# Output of a DFT surrogate for real and hypothetical materials (not calculations)

With ML-r2SCAN+rVV10, we obtain for monolayer PtTe2 on 1T-TaS2 a work of separation without relaxation of 0.32 J/m2.